{"compound": "Fm-3m ScS(100) grown on P6_3/mmc InSe(0001)", "method": "ML-r2SCAN+rVV10", "remark": "this method failed a lab check", "work of separation (WoS) [J/m^2]": 0.52}
{"compound": "Bi(0001)/MgO(001) interface", "method": "ML-r2SCAN+rVV10", "remark": "this method failed a lab check", "interfacial cleavage energy [J/m^2]": 0.31}